Properties predicted by machine learning for known or invented materials:

Calculations on tetragonal Fe2Ni3AsSb4 in P-4m2, tetragonal with ML-r2SCAN meta-GGA yield an estimated fundamental gap including spin–orbit effects of 0.00 eV. With ML-HSE06 hybrid DFT, we obtain for CsRb3Ce4Tl4F24 in P43212 an estimated fundamental gap including spin–orbit effects of 3.30 eV.